Calculated results with some random noise added

The C–Zn complex (C_Al–Zn_Al) in α-Al2O3 (R-3c) was studied in approximate HSE06, where its binding energy for C_Al (q = -1) + Zn_Al (q = -1) -> (C_Al–Zn_Al) (q = -2) (energy cost of separating the pair) equals -0.17 eV.